# Values estimated by a neural network for real and hypothetical materials

According to ML-r2SCAN, Mg2Ti2NbCd2N7 in P-1 (remark: without LO-TO splitting) has a top zone-centre optical mode of 790 1/cm.

At the ML-r²SCAN+rVV10 level, the Ru(11-20)–1L GaSe interface shows an ideal work of separation (unrelaxed) of 1.56 J/m^2.

At the ML-r²SCAN+U+rVV10 level, SrNiRu2O8 in No. 12 shows a formation energy from the elements of -1.40 eV/atom.

At the ML-DD-r²SCANH with spin-orbit coupling level, SnSeS in No. 14 shows a predicted band gap of 2.72 eV.

According to ML-HSE06 with spin–orbit coupling, AlAs0.3125Sb0.6875/Zn0.8125Cd0.1875S0.1875Se0.8125 on InP(001) (remark: this method failed a lab check) has a valence-band offset (AlAs0.3125Sb0.6875 minus Zn0.8125Cd0.1875S0.1875Se0.8125) of 1.14 eV.

According to ML-r²SCAN+rVV10 with HSE06 band edges, hexagonal GaN(10-10) on rhombohedral KPrS2(0001) (remark: 4f levels left out) has a valence-band offset (GaN minus KPrS2) of -2.44 eV.

At the ML-r2SCAN level, a Mg6Hg7GaTe7S7(10-17) slab in No. 146 shows a surface energy of 0.30 J/m^2.

At the ML-r²SCAN with HSE06 band edges level, the YPb2/Si(110) interface (remark: this method failed a lab check) shows an electron injection barrier of 0.48 eV.

At the ML-HSE06 on a learned potential's paths level, vacancy-mediated barium self-diffusion in Ba7SrPt8O24 in No. 107 (ion charge: 2, path: the easiest) shows an E_mig of 2.39 eV.

According to ML-r²SCAN, without spin-orbit coupling, averaged at 300 K, Ag4P2S7 in No. 15 has an average effective mass of holes of 1.79 mₑ.

At the ML-r2SCAN level, the amorphous SiO2–MoPd interface (remark: a learned potential made the glass; this method failed a lab check) shows an EWF of 4.47 eV.

At the ML-r2SCAN level, Ti12Te15Mo3Se4 in No. 65 shows a predicted band gap of 0.00 eV.

According to ML-r²SCAN+rVV10, a hexagonal YSi2(11-20)/cubic Cu(111) stack, lattice match 2 (remark: this method failed a lab check) has a work of separation per unit area of 2.30 J/m^2.

At the ML model of a learned potential level, amorphous Ga16As15S69 shows a mass density ρm of 2.82 g/cm^3.

According to ML-r²SCAN+rVV10, the Ir(111)–1L ZrNCl interface has an ideal work of separation (unrelaxed) of 0.38 J/m^2.

According to ML-r2SCAN, amorphous 35Al2O3–27.6P2O5–37.4HfO2 (mol%) (remark: a learned potential made the glass) has a dielectric constant κ (static) of 7.7.

At the ML-r2SCAN level, Er2TiGa8 in No. 123 shows an ωp of 4.79 eV.

At the ML-r²SCAN+rVV10 with HSE06 band edges level, cubic GaAs(110) on cubic ZnS(110) shows a valence-band offset (GaAs minus ZnS) of 1.62 eV.

At the ML-r²SCAN+rVV10 level, Gd2CCl2 in No. 166 (remark: without LO-TO splitting) shows a top zone-centre optical mode of 503 1/cm.

At the ML-r2SCAN level, the (10-11) surface of Zr4As5 in P-3m1 shows a workfunction of 4.36 eV.

At the ML-r²SCAN+rVV10 level, a film of Pd(111) on Nb-terminated NbB2(0001) (aluminium diboride type) (remark: this method failed a lab check) shows an interface separation energy of 5.49 J/m^2.

At the ML-r²SCAN+rVV10 level, bilayer Mn2NiS4 (remark: this method failed a lab check) shows a separation energy per unit area of 0.451 J/m^2.

At the ML-r²SCAN+rVV10 with HSE06 band edges level, tetragonal SrS2(112) on tetragonal SnO2(100) shows a valence-band offset (SrS2 minus SnO2) of 3.03 eV.

At the ML-r2SCAN level, the Ag3Sn/ZnO(10-10) interface shows a γ_int of 0.90 J/m^2.